Estimates, from a fitted model

# ML-estimated band gap [eV]; ML-estimated enthalpy of formation [eV/atom]; ML-estimated bulk modulus [GPa]
In2Ba3P4: 1.34 -0.96 42.6
SnAg2BaTe4: 0.88 -0.64 27.7
Fe6AlBa3O9F9: 2.56 -2.76 95
BaAg2SiS4: 2.40 -1.06 49.6
K0.4TeI6Ag1.6: 1.58 -0.32 14.6
ILuSe: 3.04 -1.82 24.3
CdSe0.65Te0.35: 1.46 -0.65 49.1
N0.05C9.95H8: 3.58 0.06 8.6